Q: What does ML-r2SCAN+rVV10 give for NbS2YCl (P-1)?
A: The hole mass is 3.10 m_e.